Estimated by a model fitted to DFT

Compound  Theory  Separation work [J m⁻²]
VB2(10-12) with a TaB2(10-11) overlayer  estimated r²SCAN+rVV10  3.49
Ir3Si4(100) with a PtSi(100) overlayer  estimated r²SCAN+rVV10  4.27
Bi(01-12) with a V3Ge(100) overlayer  estimated r²SCAN+rVV10  2.13
Pnnm FeP2(010) on Pmc21 AlInN2(010) [wurtzite (10-10)]  estimated r²SCAN+rVV10  1.88